Machine-learning estimates, not calculations

| compound | space group | system | method | result |
|---|---|---|---|---|
| β-Ga2O3 | - | La on Ga's site next to a vacancy of Ga | ML-estimated HSE06 | binding energy (Fermi level at the conduction band's bottom) 0.66 eV |
| alpha-Ge | - | nearest-neighbour pair of a single N interstitial and interstitial Li | estimated HSE06 | neutral-state association energy 1.25 eV |
| HfO2 | Pca21 | Sr occupying one Hf site with the Sn-on-Hf substitution as its nearest neighbour | ML-estimated HSE06 | fixed-charge binding energy for Sn_Hf(0) + Sr_Hf(+1) → Sn_Hf–Sr_Hf(+1) 0.37 eV |
| h-BN | - | antimony on the boron site paired with substitutional yttrium on the boron sublattice | ML-estimated HSE06 | binding energy when E_F lies at the conduction band's bottom 0.83 eV |
| crystalline InGaZnO4, with Ga and Zn ordered in rows | - | nearest-neighbour pair of substitutional Na on the Zn site and Ag occupying one In site | ML-estimated HSE06 | stabilization energy of the pair in Ag_In(-1) + Na_Zn(-1) → Ag_In–Na_Zn(-2) -0.13 eV |
| cubic In2O3 | - | P on In's site next to interstitial F | ML-estimated HSE06 | binding energy for P_In(+2) + F_i(-1) → P_In–F_i(+1) 1.11 eV |
| diamond cubic Si | Fd-3m | one Ag atom in place of a host Si atom and an interstitial Si atom side by side | estimated HSE06 | equilibrium binding energy at mid-gap 3.01 eV |
| wurtzite zinc monoxide | P6₃mc, #186 | complex formed by the Zn vacancy and an interstitial vanadium atom | ML-HSE06 | pair binding energy (positive means attraction) for (V_Zn-vanadiumᵢ)• formed from V_Zn′′ + vanadiumᵢ••• 5.04 eV |
| zinc-blende SiGe | - | As on Si's site next to Mg on Si's site, an ordered alloy | ML-estimated HSE06 | reaction energy gain for As_Si(+1) + Mg_Si(-2) → As_Si–Mg_Si(-1) 0.63 eV |
| 3C-SiC | F-43m | Mg on C's site next to N on C's site | ML-estimated HSE06 | binding energy of the pair in charge state +2 0.17 eV |
| 2H-AlN | - | nearest-neighbor pair of a vacancy on the aluminum site and a Cl_N substitution | surrogate HSE06 | binding energy (positive if they attract) (Cl_N(+2) + v_Al(-2) → Cl_N–v_Al(0)) 4.38 eV |
| wurtzite GaN | P63mc | In_Ga-V_N pair | ML-HSE06 | binding energy of the pair in charge state +1 0.57 eV |
| hexagonal La2O3 | - | C atom occupying a La site next to the La vacancy | ML-estimated HSE06 | binding energy with pair and constituents neutral 4.49 eV |
| zinc-blende GaSb | F-43m | Ti atom occupying a Ga site next to an extra, interstitial Sb atom | ML-HSE06 | binding energy of the neutral pair 0.91 eV |
| zinc-blende GaAs | F-43m | F_As-N_As pair | ML-estimated HSE06 | binding energy of the +2 complex 0.31 eV |
| anatase TiO2 | - | nearest-neighbour configuration of B substituting for Ti and the H_i defect | ML-estimated HSE06 | binding energy (positive if they attract) (B_Ti(0) + H_i(+1) → B_Ti–H_i(+1)) 0.57 eV |